Predictions of a model fitted to DFT for known or invented materials (not calculations).

Q: What does ML-r2SCAN+rVV10 give for OsOCl3 (P42/mnm)?
A: The maximum spin moment within an atomic sphere is 0.61 μ_B.

Q: What does ML-DFT-r2SCAN give for LaCo2SnP (I4mm, no. 107)?
A: The maximum spin moment within an atomic sphere is 1.00 μ_B.

Q: What does ML-DFT-r2SCAN give for In4MoNi3 (Cmmm)?
A: The maximum spin moment within an atomic sphere is 0.99 μ_B.

Q: What does ML-DFT-r2SCAN give for LaRu2Zn2B (I222, no. 23)?
A: The maximum spin moment within an atomic sphere is 0.28 μ_B.

Q: What does ML-DFT-r2SCAN give for Mn6Ge2CN (P-4m2, no. 115)?
A: The maximum spin moment within an atomic sphere is 3.24 μ_B.

Task: estimate the ML-DFT-r2SCAN result for Zn3BiCr4O14 (P63/m).
Answer: maximum spin moment within an atomic sphere 1.22 μ_B

Q: What does ML-DFT-r2SCAN give for La2MnSi7P3 (I-4m2, no. 119)?
A: The maximum spin moment within an atomic sphere is 2.87 μ_B.

Q: What does ML-r2SCAN+U give for LiIn4CoPO10 (Fmm2, no. 42)?
A: The maximum spin moment within an atomic sphere is 2.57 μ_B.